Neural-network predictions (not first-principles results)

ML-DFT-r2SCAN predicts that Sc8AgSe3Sb4 (space group I-4) has a lowest plasmon frequency of 16.1 eV.